Surrogate-model predictions

Cu₃Al(001) [Pmmn]/Na(100) [Im3̄m] | ML-estimated r2SCAN+rVV10 | interfacial work of separation 1.33 J m⁻²
RuAl(110)/B-ended ScB₂(0001) | ML-estimated r2SCAN+rVV10 (remark: this method has passed no lab check, and failed one on pairs that react) | interfacial work of separation 5.12 J m⁻²